Neural-network predictions for real and hypothetical materials (not calculations):

[ML-r2SCAN with HSE06 band edges] YIn3 in contact with InAlAs2(001) (remark: this method failed a lab check): electron barrier = 0.20 eV
[ML-r2SCAN with HSE06 band edges] NbRh3 in contact with GaP(110) (remark: this method failed a lab check): electron barrier = 1.20 eV
[ML-r2SCAN with HSE06 band edges] HfSn in contact with AlGaSb2(001) (remark: this method failed a lab check): electron barrier = 0.41 eV
[ML-r2SCAN with HSE06 band edges] NbAl3 in contact with GaAs(110) (remark: this method failed a lab check): electron barrier = 0.47 eV
[ML-r2SCAN with HSE06 band edges] Ni4B3 in contact with Si(111), with segregated Ga (remark: this method failed a lab check): electron barrier = 0.59 eV
[ML-r2SCAN with HSE06 band edges] Zr2Rh on 6H-SiC(000-1) (remark: this method failed a lab check): electron barrier = 1.36 eV
[ML-r2SCAN with HSE06 band edges] HfN in contact with CdSe(0001) (remark: this method failed a lab check): electron barrier = -0.31 eV
[ML-r2SCAN with HSE06 band edges] La5Si3 in contact with AlGaN2(000-1) (remark: this method failed a lab check): electron barrier = 2.10 eV
[ML-r2SCAN with HSE06 band edges] MoNi3 in contact with AlAs(001) (remark: this method failed a lab check): electron barrier = 0.99 eV
[ML-r2SCAN with HSE06 band edges] Pt3In on AlN(10-10) (remark: this method failed a lab check): electron barrier = 3.37 eV
[ML-r2SCAN with HSE06 band edges] Hf3Si2 in contact with 6H-SiC(0001) (remark: this method failed a lab check): electron barrier = 0.72 eV
[ML-r2SCAN with HSE06 band edges] ZrC in contact with ZnO(0001) (remark: this method failed a lab check): electron barrier = -0.31 eV
[ML-r2SCAN with HSE06 band edges] PdGa5 on β-Ga2O3(-201) (remark: this method failed a lab check): electron barrier = 0.44 eV
[ML-r2SCAN with HSE06 band edges] Ta2Co in contact with AlGaSb2(110) (remark: this method failed a lab check): electron barrier = 0.40 eV
[ML-r2SCAN with HSE06 band edges] V2C in contact with c-BN(001) (remark: this method failed a lab check): electron barrier = 3.04 eV
[ML-r2SCAN with HSE06 band edges] ZrNi2Ga on c-BN(110) (remark: this method failed a lab check): electron barrier = 2.83 eV